Surrogate-model predictions:

Nb₃SI₃Cl₄ [P3m1, #156]
functional: ML-r2SCAN+rVV10
bandgap calculated with spin–orbit coupling (SOC): 0.89 eV

TiSeC [P3m1, #156]
functional: ML-DFT-r2SCAN
unscreened free-carrier plasma energy ħω_p: 3.06 eV

Ir2AuGa [P-42m]
functional: ML-DFT-r2SCAN
λ_dip (reflectance): 559 nm

film of P3̄m1 CaI₂ (0001) on Pm3̄m LaMg (100)
functional: ML-r2SCAN+rVV10
d_min (film–substrate): 3.36 angstrom